Q: What does ML-DFT (r2SCAN) give for YNbSn (P4/nmm, #129)?
A: The predicted band gap is 0.00 eV.

Q: What does ML-DFT (r2SCAN) give for ZnTe2 (Aem2, #39)?
A: The predicted band gap is 0.66 eV.

Task: estimate the ML-r2SCAN+rVV10 result for C12H12Cl2Si2O4S (P-1, #2).
Answer: predicted band gap 3.60 eV

Q: What does ML-DFT (r2SCAN) give for NaPd2Si2 (I4/mmm, #139)?
A: The predicted band gap is 0.00 eV.

Task: estimate the ML-DFT (r2SCAN) result for NbWMn2 (Fm-3m, #225).
Answer: predicted band gap 0.00 eV

Q: What does ML-r2SCAN+rVV10 give for Bi2GeS4 (C2/m, #12)?
A: The predicted band gap is 0.86 eV.

Q: What does ML-r2SCAN+rVV10 give for Hg3Mg2Se5 (P3221, #154)?
A: The predicted band gap is 1.33 eV.

Task: estimate the ML-DFT (r2SCAN) result for V3S (Cmcm).
Answer: predicted band gap 0.00 eV

Task: estimate the ML-DFT (r2SCAN) result for ZnGe5Ga (C2/c, #15).
Answer: predicted band gap 0.00 eV

Q: What does ML-DFT (PBEsol) give for SiGeTeAs4P4 (R3m)?
A: The predicted band gap is 0.00 eV.

Task: estimate the ML-DFT (PBEsol) result for CaLaNb2O6 (P4/mmm, #123).
Answer: predicted band gap 0.00 eV

Task: estimate the ML-DFT (r2SCAN) result for Y9Sc3Ag4C4 (R-3m, #166).
Answer: predicted band gap 0.00 eV

Task: estimate the ML-DFT (r2SCAN) result for Ti4ON4 (I4/m, #87).
Answer: predicted band gap 0.00 eV

Task: estimate the ML-DFT (r2SCAN) result for Zr4C3Br2 (P-3m1).
Answer: predicted band gap 0.00 eV

Q: What does ML-DFT (r2SCAN) give for Ta5Al4Si4 (I4/m)?
A: The predicted band gap is 0.00 eV.

Q: What does ML-DFT (r2SCAN) give for HfAl4C4 (R3m)?
A: The predicted band gap is 0.00 eV.